amorphous Ta₂O₅–TiO₂–PbO (53.8 mol% Ta₂O₅, 36.9 mol% TiO₂, 9.2 mol% PbO) by ML-r²SCAN with HSE06's shift (remark: a learned potential made the glass; this method failed a lab check) => predicted Tauc gap 4.3 eV
amorphous SiO₂–Y₂O₃–P₂O₅ (51.9 mol% SiO₂, 25.2 mol% Y₂O₃, 23 mol% P₂O₅) by ML-r²SCAN with HSE06's shift (remark: a learned potential made the glass; this method failed a lab check) => predicted Tauc gap 6.8 eV
amorphous As₅₀Ge₃₂Se₁₈ by ML-r²SCAN with HSE06's shift (remark: a learned potential made the glass; this method failed a lab check) => predicted Tauc gap 0.7 eV
amorphous Ge₀.₅₄Al₀.₄₆O₀.₇₈N₀.₆₆ by ML-r²SCAN with HSE06's shift (remark: a learned potential made the glass; this method failed a lab check) => predicted Tauc gap 3.7 eV
amorphous Ge₅₄Te₁₇Se₁₇S₁₂ by ML-r²SCAN with HSE06's shift (remark: a learned potential made the glass; this method failed a lab check) => predicted Tauc gap 0.5 eV
amorphous Al₀.₆₆B₀.₃₁Si₀.₀₃O₀.₇₁N₀.₅₄ by ML-r²SCAN with HSE06's shift (remark: a learned potential made the glass; this method failed a lab check) => predicted Tauc gap 4.9 eV
amorphous SiO₂–B₂O₃–P₂O₅ (62.1 mol% SiO₂, 24.1 mol% B₂O₃, 13.8 mol% P₂O₅) by ML-r²SCAN with HSE06's shift (remark: a learned potential made the glass; this method failed a lab check) => predicted Tauc gap 7.9 eV
amorphous Al59Hf25Ti16 oxide by ML-r²SCAN with HSE06's shift (remark: a learned potential made the glass; this method failed a lab check) => predicted Tauc gap 4.4 eV